Task: estimate the ML-RPBE result for the (110) face of Fe-Cu-Ga compound FeCu5Ga4 (space group P4/mmm).
Answer: hydrogen adsorption energy calculated with the RPBE functional -0.10 eV

Q: What does ML-r2SCAN give for the (100) face of strontium palladium germanide (SrPdGe3) (space group I4mm)?
A: The r²SCAN ΔE_ads(F) is -1.79 eV.

Q: What does an ML model of the study of adsorption in HSE06 (starting from r2SCAN's structures) give for the Cu2Al2Te3Se (101) surface (space group C2)?
A: The HSE06 adsorption energy of CO is -0.61 eV.

Task: estimate the ML-RPBE result for the (151) face of Cu-Ag compound Cu5Ag (space group Cmmm).
Answer: OH adsorption energy using the revised PBE functional of Hammer, Hansen and Nørskov 0.16 eV

Task: estimate the ML-RPBE result for the (001) surface of ReClMn4 (space group Pmma).
Answer: carbon adsorption energy calculated with the RPBE functional 2.90 eV

Q: What does an ML model of the study of adsorption in HSE06 (starting from r2SCAN's structures) give for the (001) surface of HfNi4Al8 (space group I4/mmm)?
A: The HSE06-calculated hydrogen adsorption energy ΔE_H is -0.70 eV.

Q: What does ML-RPBE give for the (010) surface of WMo2Fe (space group Cmm2)?
A: The hydrogen adsorption energy calculated with the RPBE functional is -0.68 eV.

Task: estimate the ML-RPBE result for the (112) face of Au-Hg compound Au3Hg (space group I4/mmm).
Answer: oxygen adsorption energy calculated with the RPBE functional 2.30 eV

Task: estimate the ML-RPBE result for the (10-12) face of niobium germanide (NbGe) (space group P63/mmc).
Answer: hydrogen adsorption energy calculated with the RPBE functional -0.51 eV

Q: What does an ML model of the study of adsorption in HSE06+D4 (starting from r2SCAN+rVV10's structures) give for the (112) face of Rh-Hf-Ga compound Rh2HfGa (space group I4/mmm)?
A: The adsorption energy ΔE_S calculated with HSE06+D4 is -2.03 eV.

Q: What does an ML model of the study of adsorption in HSE06 (starting from r2SCAN's structures) give for the (11-1) face of Fe-Ta-Al compound Fe2TaAl (space group Cm)?
A: The HSE06-calculated sulfur adsorption energy ΔE_S is -2.79 eV.

Q: What does ML-r2SCAN give for the (130) face of scandium platinum phosphide (ScPt2P) (space group Cmcm)?
A: The r²SCAN ΔE_ads(Cl) is -1.86 eV.